Q: What does ML-DFT-r2SCAN give for Ca2LaZn4Si4 (Immm)?
A: The elastic shear modulus is 53 GPa.

Task: estimate the ML-DFT-r2SCAN result for ZrPAlGe (I-4m2).
Answer: elastic shear modulus 51 GPa

Q: What does ML-DFT-r2SCAN give for MnNb3Fe3Ge3Mo2 (C2)?
A: The elastic shear modulus is 98 GPa.

Task: estimate the ML-DFT-r2SCAN result for Er3Au4Al4 (Immm).
Answer: elastic shear modulus 47.7 GPa

Q: What does ML-DFT-r2SCAN give for YNbCo (Pmmm)?
A: The elastic shear modulus is 40.4 GPa.

Task: estimate the ML-DFT-r2SCAN result for Mg2Au6Al (P42/mnm).
Answer: elastic shear modulus 27.3 GPa

Task: estimate the ML-r2SCAN+rVV10 result for Rb2ScCuP2 (P-4m2).
Answer: elastic shear modulus 19.5 GPa

Q: What does ML-r2SCAN+D4 give for Ti2NbS6 (P-31m)?
A: The elastic shear modulus is 27.5 GPa.